{"formula": "orthorhombic La₃BeGa₃Cu₅Si₂", "sg": "Pmm2", "xc": "ML-r2SCAN", "shear modulus of elasticity [GPa]": 53}
{"formula": "hexagonal Sr₆Ca₂Zn₅CuAg₆", "sg": "P6/mmm", "xc": "ML-r2SCAN", "shear modulus of elasticity [GPa]": 14.0}